Machine-learning estimates, not calculations

When the Mn_i-Mo_Hf associate in m-HfO2 is calculated with estimated HSE06, the binding energy (positive if they attract) (Fermi level at the conduction band's bottom) is 0.37 eV. When the Cu_i-S_Si associate in 3C-SiC (F-43m) is calculated with ML-estimated HSE06, the binding energy (positive if they attract) (Fermi level at the conduction band's bottom) is 1.35 eV. We ran ML-HSE06 on the V_N-Sr_Ga associate in wurtzite GaN and found that its binding energy (positive if they attract) (Fermi level at mid-gap) is 1.68 eV.